ML estimates for known or invented materials:

At the ML-r2SCAN level, ScZn9In2 [P6_3/mmc, no. 194] shows an ωp of 4.82 eV.